Estimates, from a fitted model

For each compound: ML-estimated lattice constant a [Å]; ML-estimated formation enthalpy [eV/at.]; ML-estimated bulk modulus [GPa]; ML-estimated Debye temperature θ_D [kelvins]
GaAs0.9Bi0.1 [F-43m] is 6.155 -0.36 72 310
In0.97Ga0.03Bi [P4/nmm] is 5.475 -0.09 38.6 130
CeFe3B4O12 [R32, #155] is 9.42 -2.5 167 530
Eu-La-Pd compound Eu0.3La0.7Pd3 [Pm-3m, #221] is 4.296 -0.77 123 260
strontium titanium platinum oxide (Sr2TiPtO6) [Fm-3m, #225] is 5.721 -2.6 169 420
aluminum copper zinc oxide (Al2Cu0.33Zn0.67O4) [Fd-3m, #227] is 8.67 -2.9 206 710
Fe1.8Ni0.96Rh0.24Si0.96Al0.04 [I-4, #82] is 7.85 -0.37 185 430
LuPd2Ge [Fm-3m] is 6.81 -0.9 134 230
terbium silver germanide (TbAg3.45Ge8.55) [I4/mmm, #139] is 7.40 -0.12 83 280
Sr2RhSbO6 [I4/m, #87] is 5.696 -2.3 161 400
vanadium antimonide (V5Sb4) [I4/m, #87] is 9.70 -0.25 71 280
zinc rhenium oxide (Zn2Re2O7) [Fd-3m, #227] is 9.82 -1.7 208 470
barium bismuth selenide (BaBi2Se4) [R-3m, #166] is 5.433 -0.9 37.0 170
Ba3MnTiO7 [I4/mmm] is 5.619 -3.0 115 400
Li3TaS4 [I-43m] is 8.26 -1.3 31.0 260
strontium magnesium tantalum oxide (Sr3MgTa2O9) [P-3m1, #164] is 5.302 -3.3 147 450